Approximate values from a learned model (not first-principles results):

According to an ML model of a dielectric-dependent hybrid+SOC, the interface of LaScO3 with BiYO3 on LaIn0.5Lu0.5O3(001) (remark: this method failed a lab check) has a valence band step from BiYO3 to LaScO3 of -0.95 eV.
According to an ML model of a dielectric-dependent hybrid+SOC, the interface of LaInO3 with BaTiO3 on BaZrO3(001) (remark: this method failed a lab check) has a valence band step from BaTiO3 to LaInO3 of -0.32 eV.
At the ML model of a dielectric-dependent hybrid+SOC level, the interface of Na0.5Ag0.5NbO3 with SrGeO3 on SrTiO3(001) (remark: this method failed a lab check) shows a valence band step from SrGeO3 to Na0.5Ag0.5NbO3 of 0.63 eV.
At the ML model of a dielectric-dependent hybrid+SOC level, the interface of Ba0.5Pb0.5Zr0.25Ti0.75O3 with KTaO3 on NdScO3(001) (remark: this method failed a lab check) shows a valence band step from KTaO3 to Ba0.5Pb0.5Zr0.25Ti0.75O3 of 0.69 eV.
At the ML model of a dielectric-dependent hybrid+SOC level, the interface of LaGa0.25Y0.75O3 with BiGaO3 on LaScO3(001) (remark: this method failed a lab check) shows a valence band step from BiGaO3 to LaGa0.25Y0.75O3 of -0.95 eV.
At the ML model of a dielectric-dependent hybrid+SOC level, the interface of β-Al0.5In0.25Ga1.25O3 with β-Al1.25In0.25Ga0.5O3 on β-Al0.75In0.25GaO3(−201) (remark: this method failed a lab check) shows a valence band step from β-Al1.25In0.25Ga0.5O3 to β-Al0.5In0.25Ga1.25O3 of 0.29 eV.
At the ML model of a dielectric-dependent hybrid+SOC level, the interface of Sr0.5Pb0.5HfO3 with NaSbO3 on LaScO3(001) (remark: this method failed a lab check) shows a valence band step from NaSbO3 to Sr0.5Pb0.5HfO3 of 1.30 eV.
According to an ML model of a dielectric-dependent hybrid+SOC, the interface of AgTaO3 with K0.5Ag0.5Ta0.25Nb0.75O3 on SrTiO3(001) (remark: this method failed a lab check) has a valence band step from K0.5Ag0.5Ta0.25Nb0.75O3 to AgTaO3 of 0.18 eV.
According to an ML model of a dielectric-dependent hybrid+SOC, the interface of BiLuO3 with La0.5Bi0.5In0.5Y0.5O3 on Ba0.5Ca0.5ZrO3(001) (remark: this method failed a lab check) has a valence band step from La0.5Bi0.5In0.5Y0.5O3 to BiLuO3 of 0.23 eV.
According to an ML model of a dielectric-dependent hybrid+SOC, the interface of β-Ga2O3 with β-AlGaO3 on β-Al1.5Ga0.5O3(010) (remark: this method failed a lab check) has a valence band step from β-AlGaO3 to β-Ga2O3 of 0.03 eV.
According to an ML model of a dielectric-dependent hybrid+SOC, the interface of β-Al1.25In0.25Ga0.5O3 with β-In0.5Ga1.5O3 on β-In0.25Ga1.75O3(010) (remark: this method failed a lab check) has a valence band step from β-In0.5Ga1.5O3 to β-Al1.25In0.25Ga0.5O3 of -0.14 eV.
At the ML model of a dielectric-dependent hybrid+SOC level, the interface of β-Al0.5Ga1.5O3 with β-Al0.25In0.25Ga1.5O3 on β-Al0.75Ga1.25O3(010) (remark: this method failed a lab check) shows a valence band step from β-Al0.25In0.25Ga1.5O3 to β-Al0.5Ga1.5O3 of 0.02 eV.
According to an ML model of a dielectric-dependent hybrid+SOC, the interface of PbTiO3 with PbZr0.25Ge0.75O3 on LaAlO3(001) (remark: this method failed a lab check) has a valence band step from PbZr0.25Ge0.75O3 to PbTiO3 of 0.44 eV.
At the ML model of a dielectric-dependent hybrid+SOC level, the interface of Ca0.5Pb0.5HfO3 with BaHf0.5Ti0.5O3 on BaSn0.25Ti0.75O3(001) (remark: this method failed a lab check) shows a valence band step from BaHf0.5Ti0.5O3 to Ca0.5Pb0.5HfO3 of 1.15 eV.
According to an ML model of a dielectric-dependent hybrid+SOC, the interface of SrHfO3 with Ca0.5Pb0.5Zr0.5Hf0.5O3 on SrZr0.75Ti0.25O3(001) (remark: this method failed a lab check) has a valence band step from Ca0.5Pb0.5Zr0.5Hf0.5O3 to SrHfO3 of -1.49 eV.
At the ML model of a dielectric-dependent hybrid+SOC level, the interface of Na0.5Ag0.5SbO3 with NaTaO3 on Ba0.5Sr0.5TiO3(001) (remark: this method failed a lab check) shows a valence band step from NaTaO3 to Na0.5Ag0.5SbO3 of 0.78 eV.
According to an ML model of a dielectric-dependent hybrid+SOC, NaTa0.25Nb0.75O3/LaAl0.5Sc0.5O3 on La0.5Bi0.5LuO3(001) (remark: this method failed a lab check) has a valence band step from LaAl0.5Sc0.5O3 to NaTa0.25Nb0.75O3 of 0.33 eV.
According to an ML model of a dielectric-dependent hybrid+SOC, the interface of BaTiO3 with AgSbO3 on YScO3(001) (remark: this method failed a lab check) has a valence band step from AgSbO3 to BaTiO3 of -0.35 eV.
According to an ML model of a dielectric-dependent hybrid+SOC, PbTiO3/NaNbO3 on AgNbO3(001) (remark: this method failed a lab check) has a valence band step from NaNbO3 to PbTiO3 of 1.17 eV.
According to an ML model of a dielectric-dependent hybrid+SOC, the interface of SrZr0.25Hf0.75O3 with AgTa0.25Sb0.75O3 on KTaO3(001) (remark: this method failed a lab check) has a valence band step from AgTa0.25Sb0.75O3 to SrZr0.25Hf0.75O3 of -0.91 eV.
At the ML model of a dielectric-dependent hybrid+SOC level, NaNb0.75Sb0.25O3/KTaO3 on KNbO3(001) (remark: this method failed a lab check) shows a valence band step from KTaO3 to NaNb0.75Sb0.25O3 of 0.06 eV.
According to an ML model of a dielectric-dependent hybrid+SOC, the interface of β-Al1.25In0.5Ga0.25O3 with β-AlIn0.5Ga0.5O3 on β-Al0.25In0.25Ga1.5O3(001) (remark: this method failed a lab check) has a valence band step from β-AlIn0.5Ga0.5O3 to β-Al1.25In0.5Ga0.25O3 of -0.14 eV.
According to an ML model of a dielectric-dependent hybrid+SOC, the interface of LaScO3 with LaAl0.25Y0.75O3 on LaAl0.5Sc0.5O3(001) (remark: this method failed a lab check) has a valence band step from LaAl0.25Y0.75O3 to LaScO3 of -0.01 eV.
According to an ML model of a dielectric-dependent hybrid+SOC, KNbO3/Ba0.5Sr0.5HfO3 on BaTiO3(001) (remark: this method failed a lab check) has a valence band step from Ba0.5Sr0.5HfO3 to KNbO3 of 0.38 eV.
At the ML model of a dielectric-dependent hybrid+SOC level, the interface of β-Al0.25In0.25Ga1.5O3 with β-Al1.25In0.5Ga0.25O3 on β-AlGaO3(010) (remark: this method failed a lab check) shows a valence band step from β-Al1.25In0.5Ga0.25O3 to β-Al0.25In0.25Ga1.5O3 of 0.16 eV.
At the ML model of a dielectric-dependent hybrid+SOC level, the interface of β-Al1.5Ga0.5O3 with β-Al0.5In0.25Ga1.25O3 on β-Ga2O3(−201) (remark: this method failed a lab check) shows a valence band step from β-Al0.5In0.25Ga1.25O3 to β-Al1.5Ga0.5O3 of -0.51 eV.
At the ML model of a dielectric-dependent hybrid+SOC level, the interface of PbZrO3 with BiAl0.5Sc0.5O3 on Ba0.5Ca0.5TiO3(001) (remark: this method failed a lab check) shows a valence band step from BiAl0.5Sc0.5O3 to PbZrO3 of 0.21 eV.
At the ML model of a dielectric-dependent hybrid+SOC level, the interface of β-Al1.5Ga0.5O3 with β-Al0.75Ga1.25O3 on β-Ga2O3(001) (remark: this method failed a lab check) shows a valence band step from β-Al0.75Ga1.25O3 to β-Al1.5Ga0.5O3 of -0.22 eV.
According to an ML model of a dielectric-dependent hybrid+SOC, the interface of PbTiO3 with KTa0.5Nb0.5O3 on KNbO3(001) (remark: this method failed a lab check) has a valence band step from KTa0.5Nb0.5O3 to PbTiO3 of 1.08 eV.
According to an ML model of a dielectric-dependent hybrid+SOC, the interface of β-Al1.5In0.5O3 with β-Al0.5In0.25Ga1.25O3 on β-Lu2O3(−201) (remark: this method failed a lab check) has a valence band step from β-Al0.5In0.25Ga1.25O3 to β-Al1.5In0.5O3 of -0.30 eV.
At the ML model of a dielectric-dependent hybrid+SOC level, the interface of SrSn0.5Ti0.5O3 with Na0.5Ag0.5TaO3 on GdScO3(001) (remark: this method failed a lab check) shows a valence band step from Na0.5Ag0.5TaO3 to SrSn0.5Ti0.5O3 of -0.70 eV.
At the ML model of a dielectric-dependent hybrid+SOC level, the interface of Ba0.5Pb0.5Hf0.25Sn0.75O3 with LaScO3 on PbSnO3(001) (remark: this method failed a lab check) shows a valence band step from LaScO3 to Ba0.5Pb0.5Hf0.25Sn0.75O3 of 0.12 eV.